Output of a DFT surrogate for possibly hypothetical materials (not calculations)

Compound & Theory & Remark & Work of separation W$_{sep}$ [J m-2] \\
\hline
orthorhombic Cr$_{3}$C$_{2}$(001)/bcc W(111), lattice match 4 & ML-r2SCAN+rVV10 & this method failed a lab check & 5.0 \\
tetragonal K$_{2}$HgO$_{2}$(001)/tetragonal CdZnTe$_{2}$(100) [zincblende (110)] & ML-r2SCAN+rVV10 & this method failed a lab check & 0.2 \\
orthorhombic RbO(011)/orthorhombic Sr$_{3}$As$_{4}$(010) & ML-r2SCAN+rVV10 & this method failed a lab check & 0.5 \\
Fm-3m KCl(100) on I4/mcm CuAl2(110) & ML-r2SCAN+rVV10 & this method failed a lab check & 0.4 \\
trigonal SnS$_{2}$(0001)/orthorhombic Ca$_{2}$Si(011), lattice match 3 & ML-r2SCAN+rVV10 & this method failed a lab check & 1.6 \\
fcc Co(100)/cubic ScPt$_{3}$(100), lattice match 3 & ML-r2SCAN+rVV10 & this method failed a lab check & 4.3 \\
orthorhombic LaOS(110)/trirutile ZnSb$_{2}$O$_{6}$(100) & ML-r2SCAN+rVV10 & this method failed a lab check & 1.1 \\
I41/a CaMoO4(001) on Fm-3m SrO(100), fit 2 & ML-r2SCAN+rVV10 & this method failed a lab check & 0.6 \\
P4/mmm CoPt(001) on R-3m MgAl2Se4(0001), fit 2 & ML-r2SCAN+rVV10 & this method failed a lab check & 0.7 \\
fcc Ag(111)/rock-salt LiI(100) & ML-r2SCAN+rVV10 & this method failed a lab check & 0.4 \\
hexagonal MgB$_{2}$(10$\bar{1}$0)/zinc-blende ZnTe(100) & ML-r2SCAN+rVV10 & this method failed a lab check & 1.4 \\
tetragonal ZrO$_{2}$(101)/tetragonal MnF$_{2}$(100) & ML-r2SCAN+rVV10 & this method failed a lab check & 1.2 \\
fcc Al(100)/rhombohedral RbNdS$_{2}$(10$\bar{1}$4) & ML-r2SCAN+rVV10 & this method failed a lab check & 0.6 \\
B2 TiTc(100)/tetragonal WSi$_{2}$(101), lattice match 4 & ML-r2SCAN+rVV10 & this method failed a lab check & 5.0 \\
bcc Cs(100)/W$_{2}$N(001) [I4$_{1}$/amd] & ML-r2SCAN+rVV10 & this method failed a lab check & 0.7 \\
Heusler Co$_{2}$MnSn(111)/cubic ZrRu(110) & ML-r2SCAN+rVV10 & this method failed a lab check & 4.2 \\